Surrogate-model predictions

Crystal; Method; Remark; Work of separation [J/m²]
δ-NbN (100)/tetragonal ZrSiS (001) interface; ML-predicted r2SCAN+rVV10; -; 1.26
tetragonal Ta2Si (101)/fcc Ni (100) interface; ML-predicted r2SCAN+rVV10; -; 4.66
B2 TiRe (100)/orthorhombic PtGeSe (010) interface; ML-predicted r2SCAN+rVV10; this method failed a lab check: work of separation; 2.95
tetragonal YB4 (110)/rock-salt LiF (100) interface; ML-predicted r2SCAN+rVV10; this method failed a lab check: work of separation; 0.77
α-MoB (001)/cubic Si (100) interface; ML-predicted r2SCAN+rVV10; this method failed a lab check: work of separation; 2.73
Pm-3m HoRh(100) on P63/mmc TaS2(0001); ML-predicted r2SCAN+rVV10; -; 2.8
P-3m1 Sc2C(0001) on P4mm PbTiO3(100); ML-predicted r2SCAN+rVV10; this method failed a lab check: work of separation; 2.91
tetragonal Ba2Nb5O9 (001)/orthorhombic Ca2Si (100) interface; ML-predicted r2SCAN+rVV10; this method failed a lab check: work of separation; 1.83
monoclinic HfO2 (111)/orthorhombic YCuS2 (100) interface; ML-predicted r2SCAN+rVV10; -; 1.09
TiAl(101) on TeO2(101) (paratellurite structure); ML-predicted r2SCAN+rVV10; this method failed a lab check: a work of adhesion's change between two substrates; 3.26
cubic Cu3TaS4 (100)/hexagonal GaN (11-20) interface; ML-predicted r2SCAN+rVV10; -; 1.2
Fd-3m Gd2Sn2O7(110) on Cc Cu2GeS3(010); ML-predicted r2SCAN+rVV10; -; 0.87
hexagonal NbSi2 (10-11)/fcc Ag (110) interface; ML-predicted r2SCAN+rVV10; -; 2.1
Fm-3m Ar(110) on F-43m GaSb(110); ML-predicted r2SCAN+rVV10; -; 0.13
monoclinic MoO2 (010)/orthorhombic Si2N2O (100) interface; ML-predicted r2SCAN+rVV10; this method failed a lab check: work of separation; 3.25
cubic Fe (110)/orthorhombic P (010) interface; ML-predicted r2SCAN+rVV10; this method failed a lab check: work of separation; 3